Output of a DFT surrogate:

Formula	Space group	Case	Functional	Remark	Result
Ag4P3Se4	P-1	Se vacancy	ML-r2SCAN with HSE06 band edges	further charges may be stable	acceptor level (-/0) above E_v 1.35 eV
Pd3Ni2H	#65	-	ML-r2SCAN	-	formation energy per atom 0.02 eV atom⁻¹
Rh3ReSi4	#229	-	ML-r2SCAN	-	intrinsic resistivity at 300 K 16.4 uOhm cm
Cl8Al	I4/mmm	-	ML-r2SCAN	-	predicted VBM–CBM gap 0.13 eV
iridium(001) in contact with scandium phosphate (100) (zircon structure)	-	-	ML-r2SCAN+rVV10 with HSE06 band edges	-	electron barrier height 2.71 eV
Sc2Y4La	#12	-	ML-r2SCAN	-	bulk modulus B_0 38.8 GPa
Pt3Sn(111) in contact with lanthanum gallate (100) (orthorhombic perovskite structure)	-	-	ML-r2SCAN+rVV10	this method failed a lab check	work of separation W_sep 1.24 J m⁻²
LuSi on CdTe(001)	-	-	ML-r2SCAN	-	interfacial energy 0.05 J m⁻²